Estimates for ideal, clean interfaces

Formula  Method  Remark  Result
monoclinic Pd$_{7}$Se$_{2}$(001) on top of cubic LuMg(100)  ML-predicted r²SCAN+rVV10  -  work per unit area to separate the interface into two free surfaces 4.82 J/m^2
cubic ScPt$_{3}$(110) on top of Heusler Co$_{2}$FeSi(110)  ML-predicted r²SCAN+rVV10  -  work per unit area to separate the interface into two free surfaces 4.57 J/m^2
I4/mmm In(001) on P63mc Ru7B3(10-10)  ML-predicted r²SCAN+rVV10  -  work per unit area to separate the interface into two free surfaces 2.83 J/m^2
Pm-3n V3Sb(111) on R-3m Bi2Se3(0001)  ML-predicted r²SCAN+rVV10  this method failed a lab check: work of separation  work per unit area to separate the interface into two free surfaces 2.4 J/m^2
P63mc ZnO(10-10) on P42/mnm MnF2(110)  ML-predicted r²SCAN+rVV10  -  work per unit area to separate the interface into two free surfaces 0.87 J/m^2
P6/mmm TiB2(0001) on R-3m Bi(0001)  ML-predicted r²SCAN+rVV10  -  work per unit area to separate the interface into two free surfaces 2 J/m^2
hexagonal NbB$_{2}$(10$\bar{1}$1) on top of cubic ErAuSn(110)  ML-predicted r²SCAN+rVV10  this method failed a lab check: work of separation  work per unit area to separate the interface into two free surfaces 2.29 J/m^2
cubic PtSn$_{2}$(110) on top of chalcopyrite ZnSnSb$_{2}$(110)  ML-predicted r²SCAN+rVV10  this method failed a lab check: work of separation  work per unit area to separate the interface into two free surfaces 1.04 J/m^2
Fm-3m BaF2(111) on P-3m1 Nd2O3(0001)  ML-predicted r²SCAN+rVV10  -  work per unit area to separate the interface into two free surfaces 0.69 J/m^2
I41md NbAs(101) on Pm-3m YPd3(110)  ML-predicted r²SCAN+rVV10  -  work per unit area to separate the interface into two free surfaces 2.84 J/m^2
R-3c Ti2O3(0001) on Pnma TlAgTe(001)  ML-predicted r²SCAN+rVV10  this method failed a lab check: work of separation  work per unit area to separate the interface into two free surfaces 1.45 J/m^2
A15 Nb$_{3}$Au(111) on top of hexagonal InN(0001)A  ML-predicted r²SCAN+rVV10  this method failed a lab check: work of separation  work per unit area to separate the interface into two free surfaces 3.8 J/m^2
cubic HoTl(110) on top of orthorhombic Ge$_{2}$ON$_{2}$(100)  ML-predicted r²SCAN+rVV10  this method failed a lab check: work of separation  work per unit area to separate the interface into two free surfaces 3.31 J/m^2
trigonal Sm$_{2}$O$_{2}$Se(01$\bar{1}$1) on top of rhombohedral NaYS$_{2}$(10$\bar{1}$4)  ML-predicted r²SCAN+rVV10  -  work per unit area to separate the interface into two free surfaces 0.97 J/m^2
monoclinic As$_{2}$Se$_{3}$(010) on top of hexagonal Na$_{3}$P(0001)  ML-predicted r²SCAN+rVV10  -  work per unit area to separate the interface into two free surfaces 0.51 J/m^2
cubic CuBr(100) on top of orthorhombic SrHfO$_{3}$(010)  ML-predicted r²SCAN+rVV10  -  work per unit area to separate the interface into two free surfaces 0.93 J/m^2
cubic ScB$_{12}$(111) on top of hexagonal Tc(0001)  ML-predicted r²SCAN+rVV10  -  work per unit area to separate the interface into two free surfaces 6.09 J/m^2
Ima2 Sr2In2O5(100) on Fm-3m ThO2(110)  ML-predicted r²SCAN+rVV10  -  work per unit area to separate the interface into two free surfaces 2.08 J/m^2
I-42d CuInSe2(101) on P-3m1 MgI2(0001)  ML-predicted r²SCAN+rVV10  -  work per unit area to separate the interface into two free surfaces 0.16 J/m^2
Cu3Au-type PaIr$_{3}$(100) on top of orthorhombic YSi(111)  ML-predicted r²SCAN+rVV10  -  work per unit area to separate the interface into two free surfaces 4.28 J/m^2
delafossite PtCoO$_{2}$(01$\bar{1}$2) on top of tetragonal Cs$_{2}$HgO$_{2}$(110)  ML-predicted r²SCAN+rVV10  this method failed a lab check: work of separation  work per unit area to separate the interface into two free surfaces 0.84 J/m^2
rhombohedral KLaO$_{2}$(0001) on top of hexagonal BaAgSb(10$\bar{1}$2)  ML-predicted r²SCAN+rVV10  -  work per unit area to separate the interface into two free surfaces 0.26 J/m^2
orthorhombic RuP$_{2}$(010) on top of hexagonal ScAl$_{3}$C$_{3}$(0001)  ML-predicted r²SCAN+rVV10  -  work per unit area to separate the interface into two free surfaces 1.66 J/m^2
orthorhombic InS(010) on top of tetragonal InGaP$_{2}$(100) [zincblende (110)]  ML-predicted r²SCAN+rVV10  -  work per unit area to separate the interface into two free surfaces 1.21 J/m^2
P63/mmc CuS(0001) on F-43m BN(110)  ML-predicted r²SCAN+rVV10  this method failed a lab check: work of separation  work per unit area to separate the interface into two free surfaces 0.91 J/m^2
CuZn(110) on IrO2(110) (rutile structure)  ML-predicted r²SCAN+rVV10  this method has passed no lab check, and failed one on pairs that react  reversible work per unit area to separate the interface into two free surfaces 2.47 J/m^2
CsCl-type HoHg(110) on top of α-Ga(111)  ML-predicted r²SCAN+rVV10  -  work per unit area to separate the interface into two free surfaces 2.08 J/m^2
hexagonal Pd$_{2}$Si(0001) on top of L12 HfIr$_{3}$(111)  ML-predicted r²SCAN+rVV10  -  work per unit area to separate the interface into two free surfaces 3.95 J/m^2
hexagonal LaZn$_{5}$(0001) on top of GaSe(0001) (P6$_{3}$/mmc)  ML-predicted r²SCAN+rVV10  this method failed a lab check: work of separation  work per unit area to separate the interface into two free surfaces 0.52 J/m^2
cubic ZrB$_{12}$(100) on top of body-centered tetragonal In(001)  ML-predicted r²SCAN+rVV10  -  work per unit area to separate the interface into two free surfaces 2.03 J/m^2
tetragonal SrGa$_{4}$(101) on top of bcc Li(111)  ML-predicted r²SCAN+rVV10  -  work per unit area to separate the interface into two free surfaces 2.08 J/m^2
orthorhombic V$_{3}$B$_{4}$(001) on top of trigonal Ag$_{2}$F(01$\bar{1}$1)  ML-predicted r²SCAN+rVV10  -  work per unit area to separate the interface into two free surfaces 2.95 J/m^2